ML-r2SCAN with HSE06 band edges predicts that O on Sb's site in CuNiSbS3 [P212121] (in the growth that favours it most) (remark: further charges may be stable) has a formation energy with Fermi level at valence band top (charge +1) of 2.4 eV.
ML-r2SCAN with HSE06 band edges predicts that a vanadium substitutional on Cu in YCuOSe [P4/nmm, No. 129] (in the growth regime where the defect forms most readily) (remark: further charges may be stable) has a formation energy with Fermi level at valence band top (charge +1) of 1.9 eV.
ML-r2SCAN+rVV10 with HSE06 band edges predicts that O_As in chalcopyrite GaSb₀.₅As₀.₅ (in the growth regime where the defect forms most readily) (remark: further charges may be stable) has a formation energy with Fermi level at valence band top (charge +1) of 2.1 eV.
ML-r2SCAN with HSE06 band edges predicts that O_N in Sr₂GaGeN [P2₁/m, No. 11] (in the growth regime where the defect forms most readily) (remark: further charges may be stable) has a formation energy with Fermi level at valence band top (charge +1) of 0.4 eV.
ML-r2SCAN+rVV10 with HSE06 band edges gives Te_As in BaGe₂As₂ [P4₂mc, No. 105] (in the growth regime where the defect forms most readily) (remark: further charges may be stable) a formation energy with Fermi level at valence band top (charge +1) of 1.2 eV.
ML-r2SCAN with HSE06 band edges gives Oᵢ in Ga₂Si₂O₇ [C2/c, No. 15] (in the growth regime where the defect forms most readily) (remark: further charges may be stable) a formation energy with Fermi level at valence band top (charge +1) of 1.4 eV.
ML-r2SCAN with HSE06 band edges gives Zr_La in LaVO₄ [Pbcn, No. 60] (in the growth regime where the defect forms most readily) (remark: further charges may be stable) a formation energy with Fermi level at valence band top (charge +1) of -2.0 eV.
ML-r2SCAN with HSE06 band edges predicts that V_Se in AgGaSeTe [I2₁2₁2₁, No. 24] (in the growth regime where the defect forms most readily) (remark: further charges may be stable) has a formation energy with Fermi level at valence band top (charge +1) of 1.8 eV.
ML-r2SCAN with HSE06 band edges gives Hᵢ in Y₃Au₃Sb₄ [I-43d, No. 220] (in the growth regime where the defect forms most readily) (remark: further charges may be stable) a formation energy with Fermi level at valence band top (charge +1) of 1.0 eV.
ML-r2SCAN with HSE06 band edges predicts that Zr on Sc's site in SrScF5 [P21/c] (in the growth that favours it most) (remark: further charges may be stable) has a formation energy with Fermi level at valence band top (charge +1) of -5.8 eV.
ML-r2SCAN with HSE06 band edges predicts that Ti on Ta's site in ScTaO4 [Pnc2] (in the growth that favours it most) (remark: further charges may be stable) has a formation energy with Fermi level at valence band top (charge +1) of 0.9 eV.
ML-r2SCAN with HSE06 band edges predicts that La_Ca in Ca₂BiO₂(AsO₄) [Cmc2₁, No. 36] (in the growth regime where the defect forms most readily) (remark: further charges may be stable) has a formation energy with Fermi level at valence band top (charge +1) of -2.0 eV.
ML-r2SCAN with HSE06 band edges predicts that Pt_Y in Sr₆Y₂Al₄O₁₅ [C2, No. 5] (in the growth regime where the defect forms most readily) (remark: further charges may be stable) has a formation energy with Fermi level at valence band top (charge +1) of -0.5 eV.
ML-r2SCAN with HSE06 band edges gives V_Si in GaSiAs [Imm2, No. 44] (in the growth regime where the defect forms most readily) (remark: further charges may be stable) a formation energy with Fermi level at valence band top (charge +1) of 2.5 eV.
ML-r2SCAN with HSE06 band edges predicts that Hᵢ in Bi₂As₄O₁₃ [C2/c, No. 15] (in the growth regime where the defect forms most readily) (remark: further charges may be stable) has a formation energy with Fermi level at valence band top (charge +1) of -2.2 eV.
ML-r2SCAN with HSE06 band edges predicts that F on O's site in InGaO3 [R-3] (in the growth that favours it most) (remark: further charges may be stable) has a formation energy with Fermi level at valence band top (charge +1) of -3.0 eV.